According to ML-r2SCAN+rVV10, CN2OZn2 (Pnma) has a cohesive energy of 4.54 eV/atom.

At the ML-r2SCAN meta-GGA level, LiMg7Fe8Ge8 (lithium magnesium iron germanide) (P4mm) shows a cohesive energy of 3.51 eV/atom.